Estimates for ideal, clean interfaces

In(101) on ZrO2(110) (polar orthorhombic hafnia structure) by ML-estimated r²SCAN+rVV10 (remark: this method failed a lab check: a work of adhesion's change between two substrates) → work of separation 0.82 J/m²
Bi2Te2S(0001)/ZnSiN2(010) by ML-estimated r²SCAN+rVV10 → work of separation 0.44 J/m²
PtSe2(0001)/WN(10-10) by ML-estimated r²SCAN+rVV10 → work of separation 0.47 J/m²
SrPd5(0001)/NbSi2(10-11) by ML-estimated r²SCAN+rVV10 → work of separation 4.15 J/m²
PrCuS2(001)/CaPtO3(010) by ML-estimated r²SCAN+rVV10 → work of separation 2.5 J/m²
Al3Sc(111) in contact with SnO2(110) (rutile type) by ML-estimated r²SCAN+rVV10 (remark: this method failed a lab check: a work of adhesion's change between two substrates) → work of separation 2.24 J/m²
P4/mmm FePd(101) on F-43m CdS(111)A by ML-estimated r²SCAN+rVV10 (remark: this method failed a lab check: work of separation) → work of separation 1.51 J/m²
P6/mmm ThIr5(11-21) on I4/mmm Ba2ZnN2(101) by ML-estimated r²SCAN+rVV10 (remark: this method failed a lab check: work of separation) → work of separation 2.06 J/m²
Be(10-11)/TeO3(11-20) by ML-estimated r²SCAN+rVV10 (remark: this method failed a lab check: work of separation) → work of separation 6.12 J/m²
SrZn2P2(0001)/BaSiF6(11-20) by ML-estimated r²SCAN+rVV10 → work of separation 0.32 J/m²
Y5Ge3(0001)/RbSmS2(0001) by ML-estimated r²SCAN+rVV10 (remark: this method failed a lab check: work of separation) → work of separation 0.99 J/m²
LaPd3(100)/Sb2Se3(101) by ML-estimated r²SCAN+rVV10 (remark: this method failed a lab check: work of separation) → work of separation 1.85 J/m²
CuAu(101) in contact with HfSi2(101) (C49 type) by ML-estimated r²SCAN+rVV10 (remark: this method has passed no lab check, and failed one on pairs that react) → work of separation 2.54 J/m²
I4/mmm MoSi2(001) on Fm-3m LaMg3(100) by ML-estimated r²SCAN+rVV10 → work of separation 2.61 J/m²
Pt(111) on MgWO4(−111) (wolframite structure) by ML-estimated r²SCAN+rVV10 (remark: this method failed a lab check: a work of adhesion's change between two substrates) → work of separation 0.9 J/m²
BaNb4O6(001)/Ir(110) by ML-estimated r²SCAN+rVV10 → work of separation 2.33 J/m²